A machine-learned model estimated all of the following values to approximate the stated functional; they are not calculations or measurements. Some random noise has been added.

We report the surrogate HSE complex binding energy (energy cost of separating the pair) for neutral defects for Be on Si's site next to interstitial Mo in diamond cubic Si (Fd-3m) as 2.6 eV.
Note on a defect pair of a carbon interstitial defect and a zinc interstitial defect (C_i–Zn_i) in rutile (titania): E_b (isolated defects minus complex) for neutral defects with surrogate HSE is 0.4 eV.
For a system consisting of C at the N position adjacent to interstitial vanadium in 2H-aluminum nitride, the surrogate HSE association energy for neutral pair from neutral constituents (energy cost of separating the pair) is 5.1 eV.
If surrogate r²SCAN is used for an extra niobium atom between lattice sites sitting between the ZrSi2 film and the Si (110) surface (remark: an idealized interface), the resulting segregation energy (dopant energy at the best interface site minus that inside the semiconductor) is -1.9 eV.
Surrogate r²SCAN | the magnesium-on-Si substitution at the interface of SiGe (100) with an overlayer of LaRh2 (relaxed from COD 1539384) (remark: an idealized interface) | interfacial dopant segregation energy | -2.2 eV
The separation energy per unit area (after relaxation, impurity kept on the side that minimizes the energy) that surrogate r²SCAN+rVV10 assigns to the Cu (111)/Ti-terminated Ti5Si3 (10-11) stack with an amount of phosphorus equivalent to 1/4 ML between the layers (remark: this method has passed no lab check, and failed one on pairs that react) is 2.10 J m-2.
For interstitial oxygen where ZrGe (FeB type) meets Ge (110) (remark: an idealized interface), the surrogate r²SCAN best-site segregation energy (interface minus semiconductor interior) is -1.74 eV.
The surrogate r²SCAN+rVV10 prediction for the relaxed work of adhesion of the Sc (0001)/B-terminated ZrB2 (0001) boundary decorated with 9.9 boron atoms per square nanometre (remark: this method has passed no lab check, and failed one on pairs that react) is about 4.8 J m-2.
With the surrogate r²SCAN functional, the interface segregation energy for ZrC on Ge (110) with antimony on a host lattice site at the interface (remark: an idealized interface) works out to about -1.4 eV.
Next is a complex of As substituting for Ga and S substituting for P in GaP (gallium(III) phosphide), where surrogate HSE puts the association energy (> 0 is attractive) for neutral defects at 1.1 eV.
Turning to interstitial aluminum trapped by the vacancy-centred ZnV cluster in elemental silicon (remark: all defects neutral), the surrogate HSE binding energy of the added interstitial amounts to 5.2 eV.
